Estimates for ideal, clean interfaces

## Zr5Si3 (10-10)/CaS (100)
ML-predicted r²SCAN+rVV10 results
remark: this method failed a lab check: work of separation
ideal work of separation: 1.32 J/m^2

## Cmc21 MoP2(010) on P63/mmc Ru(0001)
ML-predicted r²SCAN+rVV10 results
ideal work of separation: 3.27 J/m^2

## CoGa (111)/trigonal La2O3 (0001)
ML-predicted r²SCAN+rVV10 results
remark: this method failed a lab check: work of separation
ideal work of separation: 2.09 J/m^2

## LaFeO3 (110)/AgScO2 (0001)
ML-predicted r²SCAN+rVV10 results
ideal work of separation: 1.81 J/m^2

## P4/mmm NbIr(110) on Fd-3m TiW(100) [bcc (100)]
ML-predicted r²SCAN+rVV10 results
ideal work of separation: 4.81 J/m^2

## ZrN (100)/Be (10-10)
ML-predicted r²SCAN+rVV10 results
ideal work of separation: 2.14 J/m^2

## ZrRu (110)/NbGe2 (10-10)
ML-predicted r²SCAN+rVV10 results
ideal work of separation: 3.32 J/m^2

## Hf5Al3N (10-10)/Hf5Si3 (10-10)
ML-predicted r²SCAN+rVV10 results
ideal work of separation: 4.44 J/m^2